Neural-network predictions for real and hypothetical materials (not first-principles results).

When 1L WSi2N4 on an IrO2(110) electrode is calculated with ML-r²SCAN+rVV10 with HSE06 band edges (remark: this method failed a lab check), the Schottky barrier height for electrons is 2.16 eV.
We ran ML-HSE06 on NbInCaMgO6 (R3) and found that its predicted Eg is 5.27 eV.